Machine-learning estimates, not calculations

When Pmmn Cu3Al(001) on I4/mmm Pt2Si(112) is calculated with ML-predicted r2SCAN+rVV10, the work of separation is 2.96 J/m².

When pyrochlore lutetium stannate (110) covered by bcc radium(110) is calculated with ML-predicted r2SCAN+rVV10 (remark: this method failed a lab check: work of separation), the work of separation is 1.77 J/m².

When hexagonal KSnAs(10-10) covered by orthorhombic vanadium monoboride (111) is calculated with ML-predicted r2SCAN+rVV10 (remark: this method failed a lab check: work of separation), the work of separation is 1.38 J/m².

We ran ML-predicted r2SCAN+rVV10 on P21/m TiS3(001) on R-3m NaTlO2(10-14) and found that its work of separation is 0.32 J/m².

We ran ML-predicted r2SCAN+rVV10 on P21212 Pd7Se4(100) on Fm-3m ZrB12(100) and found that its work of separation is 3.13 J/m².

When tetragonal Ca4Sb2O(001) covered by hexagonal beryllium oxide (10-10) is calculated with ML-predicted r2SCAN+rVV10, the work of separation is 0.59 J/m².

We ran ML-predicted r2SCAN+rVV10 on P63/mmc PdTe(10-10) on P4/nmm BiOCl(001) (remark: this method failed a lab check: work of separation) and found that its work of separation is 0.2 J/m².

We ran ML-predicted r2SCAN+rVV10 on tetragonal Nb5Se4(110) covered by cubic trimolybdenum silicide (100) and found that its work of separation is 2.14 J/m².

We ran ML-predicted r2SCAN+rVV10 on orthorhombic GeAsSe(001) covered by cubic tin telluride (100) and found that its work of separation is 0.28 J/m².

When P6/mmm TiB2(10-12) on P63/m Nb3S4(11-20) is calculated with ML-predicted r2SCAN+rVV10, the work of separation is 2.16 J/m².

We ran ML-predicted r2SCAN+rVV10 on cubic barium stannate (110) covered by fcc nickel(111) (remark: this method failed a lab check: work of separation) and found that its work of separation is 1.96 J/m².

We ran ML-predicted r2SCAN+rVV10 on the palladium(001)–nickel monosilicide (210) interface (remark: this method has passed no lab check, and failed one on pairs that react) and found that its work of separation is 4 J/m².

We ran ML-predicted r2SCAN+rVV10 on cubic lithium chloride (100) covered by tetragonal tungsten monoboride (001) (remark: this method failed a lab check: work of separation) and found that its work of separation is 0.26 J/m².

When cubic LuMg(111) covered by orthorhombic Ti3B4(001) is calculated with ML-predicted r2SCAN+rVV10, the work of separation is 2.34 J/m².

When the CuZn(110)–lanthanum aluminate (11−20) interface is calculated with ML-predicted r2SCAN+rVV10 (remark: this method failed a lab check: a work of adhesion's change between two substrates), the work of separation is 1.1 J/m².

When Fm-3m TbAs(100) on Pa-3 PdAs2(100) is calculated with ML-predicted r2SCAN+rVV10, the work of separation is 1.34 J/m².

When P63/mcm Y5Si3(0001) on R-3m Bi2Se3(0001) is calculated with ML-predicted r2SCAN+rVV10 (remark: this method failed a lab check: work of separation), the work of separation is 2.23 J/m².

When the strontium(001)–Al-ended Ti2AlC(0001) interface is calculated with ML-predicted r2SCAN+rVV10 (remark: this method has passed no lab check, and failed one on pairs that react), the work of separation is 1.24 J/m².

We ran ML-predicted r2SCAN+rVV10 on Fm-3m Co2MnSn(111) on I-4 Ni3P(110) and found that its work of separation is 3.8 J/m².

We ran ML-predicted r2SCAN+rVV10 on Fm-3m Ca(111) on P6/mmm FeSn(20-21) and found that its work of separation is 1.87 J/m².

We ran ML-predicted r2SCAN+rVV10 on the rhenium(0001)–baddeleyite-structured zirconia(001) interface (remark: this method failed a lab check: a work of adhesion's change between two substrates) and found that its work of separation is 1.68 J/m².

We ran ML-predicted r2SCAN+rVV10 on bcc niobium(100) covered by monoclinic niobium ditelluride (20-1) and found that its work of separation is 2.48 J/m².

When cubic gallium nitride (110) covered by fcc silver(110) is calculated with ML-predicted r2SCAN+rVV10 (remark: this method failed a lab check: work of separation), the work of separation is 1.28 J/m².

We ran ML-predicted r2SCAN+rVV10 on Co(0001) on HfSi(210) (FeB structure) (remark: this method has passed no lab check, and failed one on pairs that react) and found that its work of separation is 3.79 J/m².